Calculated results with some random noise added

monoclinic HfO2 (P21/c), first-neighbour pair formed by the Y-on-Hf substitution and Sc at a site normally held by Hf; approximate HSE06 (remark: the host may rearrange around Sc_Hf–Y_Hf(+2); the host may rearrange around Sc_Hf–Y_Hf(+1)); transition level above valence band (+2/+1): -0.15 eV
4H-SiC (P63mc), Ti substituting for Si adjacent to the N-on-C substitution; approximate HSE06; association energy for N_C(+1) + Ti_Si(0) → N_C–Ti_Si(+1): 0.52 eV
HfZrO4 (Pc), Mg_Hf substitutional defect and the Ti-on-Hf substitution side by side, an ordered alloy; approximate HSE06 (remark: the host may rearrange around Mg_Hf–Ti_Hf(+1)); location of ε(+1/0) above the valence band edge: 0.65 eV